Estimated by a model fitted to DFT

α-quartz germanium(IV) oxide (space group P3121), Ni interstitial complexed with a Co interstitial
functional: ML-HSE06
binding energy (energy cost of separating the pair) for Fermi level at the host's own trapped hole's level: -3.25 eV

baddeleyite-type hafnium(IV) oxide, Ta substituting for Hf complexed with Sc substituting for Hf
functional: ML-HSE06
binding energy (energy cost of separating the pair) for Fermi level at the host's own trapped hole's level: -0.09 eV

diamond cubic Si (space group Fd-3m), C on Si's site next to P on Si's site
functional: ML-predicted HSE06
binding energy (energy cost of separating the pair) for C(Si)⁰ + P(Si)⁺ -> (C(Si)–P(Si))⁺: -0.57 eV

h-boron nitride (space group P63/mmc), Co interstitial complexed with C substituting for N
functional: ML-estimated HSE06
binding energy (energy cost of separating the pair) for C(N)⁰ + Co(i)²⁺ -> (C(N)–Co(i))²⁺: 1.29 eV